Rough figures, taken from calculations and perturbed at random

| formula | case | theory | binding energy (positive if they attract) (Zn_Si(-1) + H_i(+1) → Zn_Si–H_i(0)) [eV] |
|---|---|---|---|
| silicon-I | H–Zn defect pair (H_i–Zn_Si) | approximate HSE06 | 1.39 |